ML estimates for materials that may not exist:

We ran ML-r2SCAN+D3 on a-Sc₀.₂₃Te₀.₆S₀.₁₇ (remark: a learned potential made the glass) and found that its formation energy per atom (ΔEf) is -0.5 eV per atom.
We ran ML-r²SCAN on the (132) LaSmGa₂O₆ surface (Pmm2, #25) and found that its specific surface energy is 1.4 J/m^2.
We ran ML-r²SCAN on LaNi₄As₂ (P4₂/mnm, #136) and found that its resistivity ρ at 300 K is 51 μΩ·cm.
When amorphous B75Si19Al6 oxide is calculated with ML-r2SCAN+rVV10 (remark: a learned potential made the glass), the Young modulus is 33 GPa.